{"compound": "Sc5Pa2Si3Ag2O19(110) slab", "space_group": "Pna2_1, orthorhombic", "system": "from the bulk band edges", "method": "ML-DFT (r2SCAN)", "ionization potential (IP) [eV]": 4.83}
{"compound": "Rb4La3CeS8", "space_group": "R-3m", "system": "interstitial La", "method": "an ML model of the study of a defect (r2SCAN, against HSE06's band edges)", "remark": "further charges may be stable", "defect formation energy for a midgap Fermi level, minimized over the allowed atomic chemical potentials [eV]": 2.12}
{"compound": "AuSn2AgCu4In", "space_group": "C2, monoclinic", "method": "ML-DFT (r2SCAN)", "compression modulus [GPa]": 103}
{"compound": "amorphous HfO2 with a Pt3Y metal gate, with 4.5 interfacial O atoms per nm²", "method": "ML-DFT (r2SCAN)", "remark": "a learned potential made the glass", "rigid work of separation [J/m2]": 3.53}
{"compound": "amorphous As61Ga23Mg16 oxide", "method": "ML-r2SCAN with HSE06's shift", "remark": "a learned potential made the glass; this method failed a lab check", "predicted E_Tauc [eV]": 4.17}
{"compound": "ZrIr3 intermetallic", "space_group": "P6_3/mmc, hexagonal", "system": "iridium vacancy hopping, path: the easiest", "method": "ML-r2SCAN on a learned potential's paths", "migration barrier [eV]": 2.51}
{"compound": "film of YNi3 on InAlAs2(001)", "method": "ML-DFT (r2SCAN)", "interface energy [J/m2]": -0.26}
{"compound": "NdLi4SbO6", "space_group": "C2, monoclinic", "method": "ML-DFT (r2SCAN)", "hole eff. mass [m0]": 3.00}
{"compound": "terbium yttrium niobium oxide Tb2Y2NbO8", "space_group": "Pbcn, orthorhombic", "method": "ML-hybrid DFT (HSE06)", "remark": "4f levels left out", "predicted VBM–CBM gap [eV]": 1.92}
{"compound": "BL TiTaS4", "method": "ML-r2SCAN+rVV10", "remark": "this method failed a lab check", "work of adhesion [J/m2]": 0.339}
{"compound": "a-Si0.85Y0.15O1.023N0.601", "method": "ML-r2SCAN+rVV10", "remark": "a learned potential made the glass", "density (d) [g cm⁻³]": 3.08}
{"compound": "Rh2CrZn", "space_group": "Cmcm", "method": "ML-DFT (r2SCAN)", "predicted VBM–CBM gap [eV]": 0.00}
{"compound": "NaO2F2(01-1) slab", "space_group": "P-1, triclinic", "method": "ML-r2SCAN+rVV10", "specific surface energy [J/m2]": 0.23}
{"compound": "ScSCl", "space_group": "Pmmn, orthorhombic", "method": "ML-r2SCAN+rVV10", "κ_L (avg., isotopically pure, 300 K, r2SCAN-BTE) [W/m·K]": 7.4}
{"compound": "amorphous Si17Ge4Te74S5", "method": "ML-r2SCAN+rVV10", "remark": "a learned potential made the glass", "formation energy per atom [eV atom⁻¹]": 0.01}
{"compound": "a-SiO2/a-HfO2 (oxide layer: 50% Eu + 50% W)", "method": "ML-DFT (r2SCAN)", "remark": "a learned potential made the glass; this method failed a lab check; the HfO2 is largely crystalline", "ΔV_th [V]": -0.291}
{"compound": "Mg6FeRh3S4O8", "space_group": "R32", "method": "ML-r2SCAN+U", "compression modulus [GPa]": 142}
{"compound": "AlB2-type YbSi2(10-11)/zinc-blende AlSb(110) contact", "method": "ML-r2SCAN+rVV10 with HSE06 band edges", "remark": "this method failed a lab check", "n-type barrier height [eV]": 0.99}
{"compound": "Ga", "space_group": "I4_1/amd, tetragonal", "system": "dilute limit of Zn doping", "method": "ML-DFT (r2SCAN)", "E_sol relative to the pure solute element [eV]": 0.21}
{"compound": "CsNi2F5", "space_group": "Imma", "method": "ML-DFT (r2SCAN)", "modulus of rigidity [GPa]": 30.7}
{"compound": "iron gold fluoride Fe4AuF5", "space_group": "Immm, orthorhombic", "method": "ML-DFT (r2SCAN)", "plasma energy ħω_p [eV]": 2.46}
{"compound": "NbMoTcS6", "space_group": "P63/m", "system": "S vacancy", "method": "ML-hybrid DFT (HSE06)", "remark": "further charges may be stable", "ε(1+/0) − E_v [eV]": 0.33}
{"compound": "amorphous 93.6SiO2-4.8Al2O3-1.6Ta2O5 (mol%)", "method": "ML-DFT (r2SCAN)", "remark": "a learned potential made the glass", "predicted band gap including tail states [eV]": 4.70}
{"compound": "cubic MgTe2(100) with a hexagonal WN(10-12) overlayer", "method": "ML-r2SCAN+rVV10", "remark": "this method failed a lab check", "interfacial work of separation [J/m2]": 2.31}
{"compound": "AlF3(01−12) covered by In(101)", "method": "ML-r2SCAN+rVV10", "remark": "this method failed a lab check", "interfacial work of separation [J/m2]": 0.26}
{"compound": "GeOS", "space_group": "P2_1/c, monoclinic", "method": "ML-r2SCAN and r2SCAN+rVV10", "ε(0)": 6.33}
{"compound": "magnesium scandium cobalt carbide Mg2Sc6CoC2", "space_group": "C2/m, monoclinic", "system": "(201) facet", "method": "ML-r2SCAN+rVV10", "specific surface energy [J/m2]": 1.31}
{"compound": "takedaite (Ca3B2O6)", "system": "silicon-on-boron substitution", "method": "ML-r2SCAN with HSE06 band edges", "remark": "further charges may be stable", "ε(0/1-) − E_v [eV]": 3.76}
{"compound": "Ba0.5Pb0.5HfO3/BaZr0.25Ti0.75O3 heterostructure on NdScO3(001)", "method": "an ML model of a dielectric-dependent hybrid + SOC", "remark": "this method failed a lab check", "conduction-band edge of BaZr0.25Ti0.75O3 above that of Ba0.5Pb0.5HfO3 [eV]": -1.12}
{"compound": "cubic CdS(100) on top of cubic RbMnF3(100)", "method": "ML-r2SCAN+rVV10 with HSE06 band edges", "valence-band edge of CdS above that of RbMnF3 [eV]": 0.31}
{"compound": "amorphous HfSiO4 with an AlSr metal gate", "method": "ML-DFT (r2SCAN)", "remark": "a learned potential made the glass; this method failed a lab check", "gate electrode EWF [eV]": 3.63}
{"compound": "amorphous 49ZnO-39HfO2-12SnO2 (mol%)", "method": "ML-r2SCAN+rVV10", "remark": "a learned potential made the glass", "formation energy per atom [eV atom⁻¹]": -2.57}